ML-r²SCAN predicts that Sr8MgIn3Ga12 (space group P21/m) has a solar absorptance of an opaque sample of 41.3 %.
ML-r²SCAN predicts that Rh6Pd5Ni9YBa3 (space group P4mm) has a solar absorptance of an opaque sample of 37.5 %.
ML-r²SCAN gives Zn4Pd2NiLa (space group R-3m) a solar absorptance of an opaque sample of 33.4 %.
ML-r²SCAN predicts that Au3Pd2Y3 (space group P4/mmm) has a solar absorptance of an opaque sample of 41.7 %.
ML-r²SCAN predicts that Ca9Pu3Al3Sn (space group P21/m) has a solar absorptance of an opaque sample of 46.0 %.
ML-r²SCAN predicts that Sc4GaTe2Se (space group P2/m) has a solar absorptance of an opaque sample of 57.3 %.
ML-r²SCAN predicts that Pt4MgLa4Sr7Ba4 (space group P21) has a solar absorptance of an opaque sample of 42.9 %.
ML-r²SCAN+rVV10 predicts that Sr2MgZnIn2Rh2 (space group P4/mmm) has a solar absorptance of an opaque sample of 44.3 %.
ML-r²SCAN predicts that Sc2ZrMn (space group P4/mmm) has a solar absorptance of an opaque sample of 42.0 %.
ML-r²SCAN predicts that Ba2AuZn7 (space group P-4m2) has a solar absorptance of an opaque sample of 30.4 %.
ML-r²SCAN gives Mg24Ga3Ge4As2 (space group P-6m2) a solar absorptance of an opaque sample of 36.8 %.
ML-r²SCAN gives GdSc2Ga8B4Os3 (space group Pbam) a solar absorptance of an opaque sample of 50.3 %.